Approximate values from a learned model for known or invented materials (not simulated directly)

- Al1 Mo9 N15 Sb2 (Pm): ML-r²SCAN, quasi-harmonic to first order average linear CTE at 300 K (r2SCAN) 5.2 ppm/K
- O9 Ta5 Ti2 (P4/mmm): ML-r2SCAN average linear thermal expansion coefficient at 300 K 5.3 ppm/K
- cubic lithium antimonide: ML-r²SCAN, quasi-harmonic to first order average linear CTE at 300 K (r2SCAN) 34.4 ppm/K
- Tb2Ge2O7 (C2/m): ML-r²SCAN, quasi-harmonic to first order average linear CTE at 300 K (r2SCAN) 1.9 ppm/K
- Co7 Ge6 Zr4 (Im-3m): ML-r²SCAN, quasi-harmonic to first order average linear CTE at 300 K (r2SCAN) 10.2 ppm/K
- Ni5 Sc1 Sn5 Zr4 (R3m): ML-r²SCAN, quasi-harmonic to first order average linear CTE at 300 K (r2SCAN) 9.0 ppm/K
- Nb1 Si1 Y1 (I4/mcm): ML-r²SCAN, quasi-harmonic to first order average linear CTE at 300 K (r2SCAN) 7.8 ppm/K
- Ca1 Si1 Zn1 (P4/nmm): ML-r²SCAN, quasi-harmonic to first order average linear CTE at 300 K (r2SCAN) 15.8 ppm/K
- C1 Cr3 V3 (Fd-3m): ML-r²SCAN, quasi-harmonic to first order average linear CTE at 300 K (r2SCAN) 5.7 ppm/K
- Ti5InSb2 (I4/mcm): ML-r²SCAN, quasi-harmonic to first order average linear CTE at 300 K (r2SCAN) 10.0 ppm/K
- Au2 N2 Zr3 (R-3m): ML-r²SCAN, quasi-harmonic to first order average linear CTE at 300 K (r2SCAN) 10.0 ppm/K
- In12 Mn1 Re2 Si3 Y4 (R3m): ML-r²SCAN, quasi-harmonic to first order average linear CTE at 300 K (r2SCAN) 13.2 ppm/K